Estimated by a model fitted to DFT

| Formula | Theory | Remark | Work of separation per unit area [J/m^2] |
|---|---|---|---|
| cubic CdTe(100)/tetragonal LaOBr(001) | ML-estimated r2SCAN+rVV10 | - | 0.2 |
| trigonal Ta2C(0001)/tetragonal CaHCl(001) | ML-estimated r2SCAN+rVV10 | this method failed a lab check: work of separation | 0.4 |
| HfO2(100) [Pca21]/cubic PbF2(111) | ML-estimated r2SCAN+rVV10 | - | 1.2 |
| orthorhombic ZrPtGe(001)/cubic PtAl(111) | ML-estimated r2SCAN+rVV10 | - | 3.8 |
| Pmc21 AlGaN2(010) [wurtzite (10-10)] on Pcca BiGaO3(001) | ML-estimated r2SCAN+rVV10 | - | 1.4 |
| Fm-3m TbAs(100) on Pm-3m MgPd(110) | ML-estimated r2SCAN+rVV10 | - | 1.5 |
| cubic TmTl(100)/tetragonal Cu2WS4(001) | ML-estimated r2SCAN+rVV10 | this method failed a lab check: work of separation | 2.1 |
| P63/mmc Ta3AlC2(0001) on Pm-3m Ba3SnO(100) | ML-estimated r2SCAN+rVV10 | - | 2 |
| cubic Ca(110)/tetragonal Co2B(110) | ML-estimated r2SCAN+rVV10 | - | 3.3 |
| hexagonal WB2(10-12)/cubic YPt3(100) | ML-estimated r2SCAN+rVV10 | - | 4.6 |